Estimates for ideal, clean interfaces

formula, theory, remark, W_sep [J m⁻²]
Ga2O3(100) [C2/m] with a LaZn(100) [Pm-3m] overlayer, ML-estimated r2SCAN+rVV10, this method failed a lab check: work of separation, 1.67
HfO2(10-1) [P21/c] with a MgCN2(01-12) [R-3m] overlayer, ML-estimated r2SCAN+rVV10, -, 1.53
CuS(0001) [P63/mmc] with a Sc5Si3(0001) [P63/mcm] overlayer, ML-estimated r2SCAN+rVV10, -, 3.92
Ce(001) on MoN(10−11) (δ-MoN structure), ML-estimated r2SCAN+rVV10, "this method has passed no lab check, and failed one on pairs that react", 3.59
CsF(100) [Fm-3m] with a TaAs(101) [I41md] overlayer, ML-estimated r2SCAN+rVV10, this method failed a lab check: work of separation, 0.23
TlAgTe(001) [Pnma] with a CuS(0001) [P63/mmc] overlayer, ML-estimated r2SCAN+rVV10, this method failed a lab check: work of separation, 0.82
Cu2O(111) covered by Pb(001), ML-estimated r2SCAN+rVV10, this method failed a lab check: a work of adhesion's change between two substrates, 1.11
LaInO3(001) covered by Pb(111), ML-estimated r2SCAN+rVV10, this method failed a lab check: a work of adhesion's change between two substrates, 0.73